Machine-learning estimates, not calculations

- w-AlN, P substituting for N adjacent to C substituting for N: ML-HSE06 (remark: shallow levels aren't counted) +1/0 thermodynamic level below the CBM 3.94 eV
- bixbyite Y2O3, Na atom at an interstitial site beside Ge substituting for Y: ML-HSE06 (remark: shallow levels aren't counted) 0/-1 transition level relative to the CBM (downward) 0.92 eV
- 4H-SiC, 1NN complex of substitutional Nb on the C site with the Sc-on-Si substitution: ML-estimated HSE06 (remark: shallow levels aren't counted) +1/0 transition level relative to the CBM (downward) 2.17 eV